Neural-network predictions

We ran ML-r²SCAN+rVV10 on Sr3PN (#194) and found that its F_vib(100 K) is 28.3 meV atom⁻¹.
We ran ML-r2SCAN meta-GGA on ZnTeO4 (Cmcm) and found that its F_vib(100 K) is 67.3 meV atom⁻¹.